| Crystal | Symmetry | Case | Theory | E<sub>sol</sub> relative to the pure solute element [eV] |
|---|---|---|---|---|
| Ti | P6<sub>3</sub>/mmc | dilute-limit Li incorporation | ML-r²SCAN | 0.73 |
| Sb | R-3m | dilute-limit W incorporation | ML-r²SCAN+rVV10 | 3.23 |